- La2AgAs in Cmcm: ML-r2SCAN+rVV10 reflectance (633 nm) 37.1 %
- Y₃RhPt₂InSn₂ in Amm2: ML-r2SCAN meta-GGA reflectance (633 nm) 47.6 %
- Mg₂Pd₄ZnGe in R3̄m: ML-r2SCAN meta-GGA reflectance (633 nm) 67.9 %
- Dy₅Y₃Sb₆ in Fm3̄m: ML-r2SCAN meta-GGA reflectance (633 nm) 33.7 %